Surrogate-model predictions

Q: What does ML-estimated r2SCAN give for Be migration by the vacancy mechanism in TiO2 [I41/amd] (anatase, on Ti's site, paired with a vacancy of Ti, charge -6)?
A: The migration barrier is 1.89 eV.